{"compound": "Hf2Sc6Mo2C9", "space_group": "Fm-3m", "method": "ML-r2SCAN meta-GGA", "ΔH_f [eV atom⁻¹]": -0.67}
{"compound": "Nb2SnB2", "space_group": "Pmmn", "method": "ML-r2SCAN meta-GGA", "ΔH_f [eV atom⁻¹]": -0.56}
{"compound": "Bi2RuO6", "space_group": "P42/mnm", "method": "ML-r2SCAN meta-GGA", "ΔH_f [eV atom⁻¹]": -1.07}
{"compound": "La12Ni6In", "space_group": "Im-3", "method": "ML-r2SCAN meta-GGA", "ΔH_f [eV atom⁻¹]": -0.27}
{"compound": "NaAl7ON7H", "space_group": "C2/m", "method": "ML-r2SCAN meta-GGA", "ΔH_f [eV atom⁻¹]": -1.60}
{"compound": "Zr7Si", "space_group": "P21/m", "method": "ML-r2SCAN meta-GGA", "ΔH_f [eV atom⁻¹]": -0.21}
{"compound": "Sc2MgPd5", "space_group": "Pbam", "method": "ML-r2SCAN meta-GGA", "ΔH_f [eV atom⁻¹]": -0.89}
{"compound": "Ba2AgSb", "space_group": "P21/m", "method": "ML-r2SCAN meta-GGA", "ΔH_f [eV atom⁻¹]": -0.83}